These calculated values have been blurred a little, so none is exact

[approximate HSE06] orthorhombic Si2N2O, Al atom occupying a Si site next to a vacancy on the O site: binding energy associated with Al_Si(-1) + v_O(0) → Al_Si–v_O(-1) = 0.76 eV
[approximate HSE06] polar orthorhombic HfO2, C occupying one O site paired with interstitial H at nearest-neighbour distance: binding energy (positive if they attract) (between neutral defects) = 4.1 eV
[approximate HSE06] 3C-SiC (F-43m), 1NN complex of a single C atom replacing Si with N on the C sublattice: binding energy with the Fermi level at the conduction band's bottom = 0.45 eV
[approximate HSE06] hexagonal La2O3, V_La-V_O complex: binding energy (positive if they attract) (v_La(-3) + v_O(0) → v_La–v_O(-3)) = -0.17 eV
[approximate HSE06] fluorite CaF2, complex of a hydrogen atom at an interstitial site and a hydrogen interstitial: binding energy (positive if they attract) (between neutral defects) = 4.5 eV
[approximate HSE06] quartz-type GeO2, complex of a Ge vacancy and a missing O atom (remark: v_Ge–v_O can rearrange into a lower defect; v_Ge can rearrange into a lower defect): reaction energy gain for v_Ge(-2) + v_O(0) → v_Ge–v_O(-2) = 3.17 eV
[approximate HSE06] Hf0.5Zr0.5O2 in hafnia's polar orthorhombic form, with Hf and Zr in alternate (001) planes, nearest-neighbor pair of Y on the Zr site and an Y atom occupying a Zr site: binding energy for all-neutral constituents = 1.18 eV
[approximate HSE06] C-type Y2O3, Si substituting for Y with N substituting for O as its nearest neighbour: binding energy for all-neutral constituents = 3.3 eV
[approximate HSE06] wurtzite ZnO, substitutional N on the O site with the Li_i defect as its nearest neighbour: binding energy for N_O(-1) + Li_i(+1) → N_O–Li_i(0) = 0.61 eV
[approximate HSE06] β-Si3N4, substitutional O on the N sublattice beside Ge in place of one Si atom: binding energy (positive if they attract) (Fermi level at the valence band's top) = 0.04 eV
[approximate HSE06] diamond, 1NN complex of the Al-on-C substitution with Al on the C sublattice: charge-conserving binding energy for Al_C(-1) + Al_C(-1) → Al_C–Al_C(-2) = -3.88 eV
[approximate HSE06] zircon-type HfSiO4, P on Si's site next to a vacancy of O: binding energy for P_Si(+1) + v_O(0) → P_Si–v_O(+1) = 1.26 eV